Ni2Si on N-terminated diamond(110) by ML-DFT-r2SCAN → interfacial energy γ 5.07 J/m²
Pd2Si on a Ga2AsP(001) substrate by ML-DFT-r2SCAN → interfacial energy γ 1.06 J/m²
RhSb on an AlP(110) substrate by ML-DFT-r2SCAN → interfacial energy γ 0.80 J/m²
YPd3 on a Ge(110) substrate by ML-DFT-r2SCAN → interfacial energy γ 0.15 J/m²
RhGe on a ZnS(110) substrate by ML-DFT-r2SCAN → interfacial energy γ 1.38 J/m²
In on an AlAs(001) substrate by ML-DFT-r2SCAN → interfacial energy γ 0.42 J/m²
HfSn on InGaAs2(001) by ML-DFT-r2SCAN → interfacial energy γ 0.11 J/m²
Ti2AlC on an O-terminated diamond(111) substrate by ML-DFT-r2SCAN → interfacial energy γ -7.00 J/m²
Ti2Ga on a diamond(100) substrate by ML-DFT-r2SCAN → interfacial energy γ 2.99 J/m²
YS on a c-BN(001) substrate by ML-DFT-r2SCAN → interfacial energy γ 3.20 J/m²
Nb3Sn on an AlP(110) substrate by ML-DFT-r2SCAN → interfacial energy γ 0.76 J/m²
ZrOs on a BAs(001) substrate by ML-DFT-r2SCAN → interfacial energy γ 0.78 J/m²
YNi on Si(111) by ML-DFT-r2SCAN → interfacial energy γ -1.03 J/m²
RuO2 on an AlSb(001) substrate by ML-DFT-r2SCAN → interfacial energy γ -4.74 J/m²
NbGa3 on a ZnTe(110) substrate by ML-DFT-r2SCAN → interfacial energy γ 1.22 J/m²
YNi on a 4H-SiC(0001) substrate by ML-DFT-r2SCAN → interfacial energy γ 1.06 J/m²